Neural-network predictions for materials that may not exist (not calculations).

amorphous Zr77Ti14Ga9 oxide; ML-DFT (r2SCAN) (remark: a learned potential made the glass); low-frequency dielectric constant: 23.3